amorphous Fe66B20W9Co5 by ML-r²SCAN (remark: a learned potential made the glass) → ΔEf 0.1 eV/atom
glassy Te-Ga-Ge (32 at.% Ga and 27 at.% Ge, balance Te) by ML-r2SCAN+rVV10 (remark: a learned potential made the glass) → ΔEf -0.1 eV/atom
glassy Al-Ba-O (cation ratio Al:Ba = 90:10) by ML-r2SCAN+rVV10 (remark: a learned potential made the glass) → ΔEf -3.2 eV/atom
glassy Zr₂₈.₂Al₆.₃Sr₃.₆La₁.₆O₃₇.₄N₂₂.₉ by ML-r2SCAN+rVV10 (remark: a learned potential made the glass) → ΔEf -2.8 eV/atom
glassy zinc gallium zirconium indium oxide (Zn₀.₄₆Ga₀.₂₅Zr₀.₂₄In₀.₀₅O₁.₃₉) by ML-r2SCAN+rVV10 (remark: a learned potential made the glass) → ΔEf -2.3 eV/atom
glassy Ni-N-Cu (29 at.% N and 3 at.% Cu, balance Ni) by ML-r²SCAN (remark: a learned potential made the glass) → ΔEf 0.2 eV/atom
amorphous La70Si30 oxide by ML-r2SCAN+rVV10 (remark: a learned potential made the glass) → ΔEf -3.6 eV/atom
glassy Si₃₂.₇La₇.₂O₂₈.₃N₃₁.₉ by ML-r2SCAN+rVV10 (remark: a learned potential made the glass) → ΔEf -2.1 eV/atom
amorphous ZnO-TeO$_2$ (28 mol% TeO$_2$, balance ZnO) by ML-r2SCAN+rVV10 (remark: a learned potential made the glass) → ΔEf -1.5 eV/atom
amorphous Ca65B30Co5 oxide by ML-r2SCAN+rVV10 (remark: a learned potential made the glass) → ΔEf -3.0 eV/atom
glassy Ni-N (13 at.% N, balance Ni, 2.543 g/cc) by ML-r2SCAN+rVV10 (remark: a learned potential made the glass) → ΔEf 0.3 eV/atom
glassy (Ti₀.₅₃Sn₀.₄₇)O₂ by ML-r2SCAN+rVV10 (remark: a learned potential made the glass) → ΔEf -2.6 eV/atom